These calculated values have been blurred a little, so none is exact

- α-Al2O3, silicon-titanium pair (Si(Al)–Ti(Al)): approximate HSE06 (remark: some electrons of Si_Al(-2) may be the host's own) binding energy (positive if they attract) (Si_Al(-2) + Ti_Al(-1) → Si_Al–Ti_Al(-3)) -0.37 eV